ML-r2SCANh gives Li$_7$NbO$_6$ in R3, rhombohedral an electronic permittivity of 3.23.

ML-HSE06, on the structure from r2SCAN+rVV10 gives BaSiSe3 in C2/m an electronic permittivity in HSE06 of 5.36.

ML-HSE predicts that KLiGeO$_3$ in Pna2$_1$, orthorhombic has an electronic permittivity of 2.64.

ML-r²SCAN gives ErPS$_4$ in I4$_1$/acd, tetragonal an electronic permittivity by r2SCAN of 5.66.

ML-r²SCAN predicts that LiCeClF$_4$ in C2/m, monoclinic has an electronic permittivity by r2SCAN of 3.42.

ML-r²SCAN gives C26H20Eu2N4O18 in P-1 an electronic permittivity of 3.16.

ML-r²SCAN gives lambda-samarium borate an electronic permittivity by r2SCAN of 3.50.

ML-r²SCAN predicts that Cu₃TbS₃ in R3̄ has an electronic permittivity of 8.8.

ML-r²SCAN gives Rb₃KCs₈P₄O₁₆ in P2₁/c an electronic permittivity by r2SCAN of 2.59.

ML-r2SCAN and HSE06 predicts that Li$_8$Pu$_8$MnFe$_7$O$_{48}$ in P4$_2$nm, tetragonal has an electronic permittivity of 5.39.

ML-r²SCAN predicts that LaZrTaO6 in P-31c has an electronic permittivity of 4.21.

ML-HSE gives K$_6$O$_2$Se in P$\bar{3}$1m, trigonal an electronic permittivity of 2.98.